## Rh/3C-SiC(110) stack
ML-r2SCAN results
interface energy: 0.71 J/m²

## Hf/diamond(100) stack
ML-r2SCAN results
interface energy: 2.00 J/m²

## Ni3Sb/F-terminated diamond(100) stack
ML-r2SCAN results
interface energy: -3.09 J/m²

## PdPb2/diamond(110) stack
ML-r2SCAN results
interface energy: 4.54 J/m²

## NbGa3/ZnO(000-1) stack
ML-r2SCAN results
interface energy: -0.31 J/m²

## YSi on H-terminated diamond(111)
ML-r2SCAN results
interface energy: 0.19 J/m²

## ZrZn2 on AlGaN2(000-1)
ML-r2SCAN results
interface energy: -0.40 J/m²

## Pd2As/N-terminated diamond(111) stack
ML-r2SCAN results
interface energy: 4.48 J/m²

## ScNi2Ga/InP(100) stack
ML-r2SCAN results
interface energy: -0.29 J/m²

## Hf3Si2/4H-SiC(0001) stack
ML-r2SCAN results
interface energy: 1.83 J/m²

## Pt2Sn3/Ge(110) stack
ML-r2SCAN results
interface energy: 0.65 J/m²

## TaCr2/GaN(10-10) stack
ML-r2SCAN results
interface energy: 1.55 J/m²

## CuGa2/CdTe(110) stack
ML-r2SCAN results
interface energy: 0.67 J/m²

## SrVO3 on BAs(001)
ML-r2SCAN results
interface energy: -0.87 J/m²

## Pt3Zn/BAs(001) stack
ML-r2SCAN results
interface energy: 0.42 J/m²

## TiRe/β-Ga2O3(001) stack
ML-r2SCAN results
interface energy: -0.92 J/m²

## ScH2/Si(100) stack, with Be segregated at the interface
ML-r2SCAN results
interface energy: 0.70 J/m²

## NbAu2/β-Ga2O3(010) stack
ML-r2SCAN results
interface energy: 0.89 J/m²

## CoGa/c-BN(001) stack
ML-r2SCAN results
interface energy: 4.13 J/m²

## YTe on ZnO(10-10)
ML-r2SCAN results
interface energy: -2.86 J/m²

## Co2Si/GaN(10-10) stack
ML-r2SCAN results
interface energy: 2.20 J/m²

## PtSi/3C-SiC(100) stack
ML-r2SCAN results
interface energy: 1.05 J/m²

## RuAl/GaSb(100) stack
ML-r2SCAN results
interface energy: 0.90 J/m²

## Tm/ZnSe(001) stack
ML-r2SCAN results
interface energy: -3.10 J/m²

## NbIr3 on GaN(0001)
ML-r2SCAN results
interface energy: 1.86 J/m²

## NbCr2/InAs(100) stack
ML-r2SCAN results
interface energy: 0.55 J/m²

## Ti3Pt5/AlN(0001) stack
ML-r2SCAN results
interface energy: 2.19 J/m²

## PtAl2 on AlGaN2(0001)
ML-r2SCAN results
interface energy: 1.21 J/m²

## Rh2Sn/AlP(001) stack
ML-r2SCAN results
interface energy: 0.50 J/m²

## HfC/AlGaN2(10-10) stack
ML-r2SCAN results
interface energy: 1.53 J/m²

## Ni5Ga3/AlN(0001) stack
ML-r2SCAN results
interface energy: 2.14 J/m²

## TiSb2/AlGaAs2(001) stack
ML-r2SCAN results
interface energy: 0.89 J/m²